compound & symmetry & theory & phonon contribution to the static permittivity \\
\hline
K$_3$ScCl$_6$ & P2$_1$/c & ML-DFT-r2SCAN & 5 \\
FeGaGeO$_5$ & Cmc2$_1$ & ML-r2SCAN+U and HSE06 & 8 \\
ZnBeTe$_2$ & Pmn2$_1$ & ML-DFT-r2SCAN & 2.0 \\
Ca$_2$InRuO$_6$ & Fm$\bar{3}$m & ML-r2SCAN and HSE06 & 25 \\
MgTe$_2$O$_6$F$_2$ & C2 & ML-r2SCAN and r2SCAN+rVV10 & 5 \\
Tl$_3$InSe$_3$ & P2$_1$/m & ML-r2SCAN and r2SCAN+rVV10 & 25 \\
NaCrRuO$_6$ & P312 & ML-r2SCAN+U and HSE06 & 12 \\
MgZrWO$_6$ & P$\bar{3}$1c & ML-DFT-r2SCAN & 31 \\
C13H14N6O2 & P-1 & ML-r2SCAN+rVV10 and HSE06 & 1.0 \\
DyMoO$_4$Cl & P2$_1$/c & ML-DFT-r2SCAN & 6 \\
CeTi$_3$Bi$_2$O$_{11}$ & P$\bar{1}$ & ML-DFT-r2SCAN & 45 \\
CsSmSe2 & R-3m & ML-r2SCAN and r2SCAN+rVV10 & 7 \\